Surrogate-model predictions

estimated r2SCAN+rVV10 gives Be(0001) (P63/mmc) on a SrTl(111) (Pm-3m) substrate a work of separation of 1.75 J/m².
estimated r2SCAN+rVV10 gives Ta(100) (Im-3m) on a BaTiF6(11-20) (R-3m) substrate (remark: this method failed a lab check: work of separation) a work of separation of 1.18 J/m².